According to ML-r2SCAN+rVV10, tellurium aluminum oxide glass (Al/(Te+Al) = 0.39) (remark: a learned potential made the glass) has a mass density (ρ) of 4.75 g/cm^3.

According to ML-PBEsol, from the Fermi surface, Sr$_{3}$Ga$_{3}$SiIr$_{3}$W$_{2}$ (R$\bar{3}$m) has a ⟨ħω_p⟩ of 2.71 eV.

According to ML-r2SCAN+U, BaPbMn$_{2}$O$_{6}$ (P6$_{3}$/mmc) (at 300 K) has a κ$_{L}$ (isotopically pure) of 2.91 W/m-K.

At the ML-r2SCAN+U level, Mn3(SeO3)4 (P21/c) shows a rigidity modulus of 22.5 GPa.